# Surrogate-model predictions for materials that may not exist

Task: estimate the ML-r²SCAN result for LiGaRe5B13 (P1).
Answer: absorption of a small sphere in water (700 to 1350 nm) 4.28 μm²/μm³

Q: What does ML-r²SCAN give for Ti12Mo4N15 (P4/mmm, tetragonal)?
A: The net moment is 0.000 μB per atom.

Task: estimate the ML-r²SCAN result for CaY3Tl2 (C2/m, monoclinic).
Answer: interband ε2 (0.75 eV) 35.4

Task: estimate the ML-r²SCAN result for GdNbO4 (P2/c).
Answer: vibrational free energy (600 K) -47 meV/atom

Q: What does ML-r²SCAN give for EuAg2 (Fd-3m, cubic)?
A: The states at Fermi level is 0.486 per eV per atom.

Q: What does ML-r²SCAN give for CeCu4Cd (F-43m, cubic)?
A: The states at the Fermi level is 0.586 per eV per atom.

Q: What does ML-r²SCAN give for YInZn2 (Cmcm)?
A: The sunlight absorbed by an opaque piece is 39.0 %.

Task: estimate the ML-r²SCAN result for Li5Zn2Ni3In5O15 (Cmcm, orthorhombic).
Answer: largest atomic moment 1.64 μB

Task: estimate the ML-r²SCAN result for Zr28V9Cd14O24 (P4/mmm, tetragonal).
Answer: interband ε2 (0.5 eV) 37.4

Task: estimate the ML-r²SCAN result for BaCS3 (R3m, rhombohedral).
Answer: largest shear d 27.5 pC/N

Task: estimate the ML-r²SCAN+rVV10 shifted to the HSE06 gap result for H15C11BrO2 (P1, triclinic).
Answer: onset of direct absorption at 10 per μm 5.19 eV

Q: What does ML-r²SCAN shifted to the HSE06 gap give for LiTlSrF6 (P4_2nm, tetragonal)?
A: The refractive index at 589 nm (across c) is 1.52.

Q: What does ML-r²SCAN give for NiEr2Se2 (Ibam, orthorhombic)?
A: The vibrational free energy (298 K) is -40 meV/atom.

Q: What does ML-r²SCAN+rVV10 give for SrCaAg2As2 (P-3m1, trigonal)?
A: The gap slope with pressure is 53 meV/GPa.

Q: What does ML-r²SCAN give for Y4Mg5Cu (P4/mmm)?
A: The resistivity times mean free path along worst axis is 25.6 ×10⁻¹⁶ Ω m².

Q: What does ML-r²SCAN give for Ra2SnRuO6 (P2_1/c, monoclinic)?
A: The elastic constant (C33) is 253 GPa.